Approximate values from a learned model for known or invented materials:

[ML-r²SCAN] NiHf4N5 (P-6m2): interband ε2 (0.75 eV) = 19
[ML-r²SCAN] La6Mg23N (Fm-3m): elastic constant (C11) = 65 GPa
[ML-HSE06] triclinic KPrGe3Pb4S12 (P-1): birefringence = 0.12
[ML-r²SCAN] LaMg2Zn3 (P6/mmm): states at the Fermi level = 0.39 per eV per atom